Learned estimates of DFT results for possibly hypothetical materials (not simulated directly):

According to ML-r2SCAN+rVV10 with HSE06 band edges, monolayer PtSe2 on Tl(10-10) (remark: this method failed a lab check) has an electron Schottky barrier of 0.62 eV.
According to ML-r2SCAN+rVV10 with HSE06 band edges, InSe monolayer supported on ZrTe$_2$ (remark: this method failed a lab check) has an electron Schottky barrier of 0.95 eV.
According to ML-r2SCAN+rVV10 with HSE06 band edges, ZrSe$_2$ monolayer supported on Co (0001) (remark: this method failed a lab check) has an electron Schottky barrier of 0.27 eV.
According to ML-r2SCAN+rVV10 with HSE06 band edges, PtS$_2$ monolayer supported on Ir (100) (remark: this method failed a lab check) has an electron Schottky barrier of 1.27 eV.